Rough figures, taken from calculations and perturbed at random.

The predicted electron barrier from the lower sheet into the upper for WSeTe on PdSe2, using approximate r²SCAN+rVV10 with HSE06 band edges, is 0.65 eV.
System: wide sample 8 of the a-Ti0.50(Si,Ge)0.50/Si0.5Ge0.5 interface with the Ge atom at film site 4 replaced by Sb (coordination shell of 1 Ti, 3 Ge and 1 Si); functional: approximate r²SCAN (VASP, relaxed, spin orbit: False); segregation energy from the bulk: about -1.6 eV.
The entry for a Hf–Be defect pair (Hf_Ga–Be_Ga) in monoclinic Ga2O3 records the approximate PBE0 transition level above valence band (+1/0) as 1.31 eV.
With exchange and correlation described by approximate HSE06, the transition level below conduction band (+1/-1) for a vacancy–Na defect pair (V_S–Na_Zn) in zinc-blende ZnS (F-43m) is about 1.87 eV.
If approximate r2SCAN is used for In in place of Al or Ga at the interface of Al0.5Ga0.5As on GaAs(001) (0.78×10¹⁴ per cm²), the resulting shift of the band offsets (Al0.5Ga0.5As less GaAs) is about -0.01 eV.
Property: transition level above valence band (-1/-2); system: a Ga–Al defect pair (Ga_Si–Al_Si) in α-quartz SiO2 (P3221); approximate r2SCAN value: 2.59 eV.
As for a S–O defect pair (S_C–O_C) in cubic diamond (C) (remark: O_C–S_C(0) has rearranged away from the named sites), the transition level above valence band (+1/0) with approximate r2SCAN comes out at 0.9 eV.
System: Se in place of Ge or Si at the interface of Ge on Si(001) (1.69×10¹⁴ per cm²); functional: approximate r2SCAN; partition energy (inside Ge less inside Si): 0.2 eV.
The approximate r2SCAN result for the shift of the band offsets (GaAs less Ge) of substitutional Sn on the Ge site at the GaAs/Ge(110) interface (0.73×10¹⁴/cm²) is about 0.0 eV.
Approximate HSE06 binding energy (positive if they attract) (between neutral defects) for an Y–Al defect pair (Y_Hf–Al_Zr) in monoclinic ordered Hf0.5Zr0.5O2 (Pc, modeled as an ordered alloy): 1.41 eV.
For the solute-vacancy binding energy (positive if they attract) of migration of the Ni_Cu–V_Cu pair in fcc Cu, approximate r2SCAN yields 0.06 eV.
The table lists the approximate r2SCAN segregation energy (from the interior of Si) for Mg in place of Ge or Si at the interface of Si on Si0.75Ge0.25(001) (0.83×10¹⁴ per cm²) (remark: the alloy is an ordered stand-in) as about -0.16 eV.
For a system consisting of a N–N defect pair (N_O–N_O) in theta-Al2O3, the approximate HSE06 transition level above valence band (+2/0) is about 1.49 eV.
At the approximate HSE06 with spin–orbit coupling level, the hole barrier from the first layer into the second for Ge/MgS on MgS(110) is about 3.3 eV.
Turning to Cu migration by the vacancy mechanism in ZnSe (F-43m, zinc-blende, on Zn's site, paired with a vacancy of Zn, charge -3) (remark: The guest and the vacancy have formal charges of one sign, so they may repel, and be kept together only by the definition), the approximate r2SCAN top of the highest hop in which the guest moves amounts to about 0.3 eV.
With the approximate r2SCAN functional, the segregation energy (from the interior of Si0.75Ge0.25) for the Si/Si0.75Ge0.25(001) heterojunction with F incorporated interstitially at the interface (0.83×10¹⁴/cm²) (remark: the alloy is an ordered stand-in) works out to 0.0 eV.
